rhombohedral Ni3AuSi6 (nickel gold silicide) (R-3m, #166), (0001) surface plane by ML-r²SCAN => γ_surf 1.25 J m-2
β-Al0.75Ga1.25O3/β-AlGaO3 on β-Ga2O3(010) by an ML model of a dielectric-dependent hybrid + SOC (remark: this method failed a lab check) => E_c(β-AlGaO3) - E_c(β-Al0.75Ga1.25O3) 0.31 eV
orthorhombic Ca3NbO15Pb2Sc5 (P212121, #19) by ML-r²SCAN => electron effective mass 3.8 m₀
melt-quenched amorphous AlMgYOxNy (Al:Mg:Y = 49:42:9, O:N = 73:27) by ML-HSE (remark: a learned potential made the glass) => predicted bandgap energy with band tails included 3.60 eV
R-3 CaSnO3(01-12) deposited on I-42m Cu2ZnGeSe4(101) by ML-r2SCAN+rVV10 with HSE06 band edges => E_v(CaSnO3) - E_v(Cu2ZnGeSe4) -2.87 eV
cubic aluminum antimonide (F-43m, #216) by ML-HSEsol => high-frequency dielectric constant 10.0
orthorhombic AgIr4P4Te4 (Amm2, #38) by ML-r2SCAN+rVV10 => E_form -0.33 eV per atom
P63/mmc TaS2(0001) on a Cmcm YGe3(010) substrate by ML-r2SCAN+rVV10 (remark: this method failed a lab check) => interfacial work of separation 2.47 J m-2